Estimated by a model fitted to DFT

{"compound": "α-quartz GeO2", "system": "nearest-neighbor pair of an extra, interstitial Li atom and N at an O site", "method": "ML-HSE06", "equilibrium binding energy at mid-gap [eV]": 0.52}
{"compound": "zircon-type HfSiO4", "system": "Be_i-Na_i complex", "method": "ML-estimated HSE06", "energy gain upon Be_i(+2) + Na_i(+1) → Be_i–Na_i(+3) [eV]": -0.62}